Estimates, from a fitted model

# ML-estimated high-frequency dielectric constant; ML-estimated bulk modulus [GPa]; ML-estimated mean atomic volume [Å³]; ML-estimated heat of formation [eV/atom]; ML-estimated bandgap [eV]
Nb2Tl5In3S16: 6.8, 27, 25, -0.61, 1.76
RbFe(MoS$_4$)$_2$: 6.3, 20, 25, -0.71, 1.30
Fe$_{0.96}$Cu$_{0.04}$Cr$_2$S$_4$ (No. 227): 12, 90, 17.8, -0.73, 1.02
NbNi$_2$Ru$_2$F$_{17}$: 2.6, 25, 13.4, -2.29, 2.16
Tb2FeCoO6: 5.3, 180, 11.0, -2.76, 1.48
IrF$_4$: 3.8, 32, 13.0, -1.48, 1.27
NaP2O5: 2.4, 39, 12.6, -2.42, 7.03
KS$_3$: 4.2, 15, 26, -0.63, 2.39
Rb$_2$Zn$_3$Se$_4$: 4.8, 29, 27, -1.09, 3.04
K3ZrMn3F13: 2.0, 54, 15.0, -3.29, 6.00
FeBiCl$_6$ (No. 2): 4.4, 16, 26, -1.02, 2.07
Pb$_{1.83}$Mg$_{0.6}$Nb$_{1.4}$O$_{6.39}$: 5.6, 100, 13.5, -2.30, 3.49
TmBr$_3$: 3.4, 17, 34, -2.16, 5.11
RuBr$_4$: 6.4, 12, 29, -0.39, 1.27
Sr0.75Ca0.25I2: 3.6, 18, 42, -1.91, 5.25
Ni$_{0.9}$Fe$_{0.1}$O: 5.2, 190, 9.3, -1.30, 3.72